Estimated by a model fitted to DFT

θ-Al2O3, Mg on Al's site next to Sr on Al's site; ML-estimated HSE06 (remark: shallow levels aren't counted); thermodynamic 0/-1 level above the valence band: 1.24 eV
monoclinic HfO2, Ag substituting for Hf paired with Mn occupying one Hf site at nearest-neighbour distance; estimated HSE06; energy lowering upon pairing, Ag_Hf(-1) + Mn_Hf(0) → Ag_Hf–Mn_Hf(-1): 0.66 eV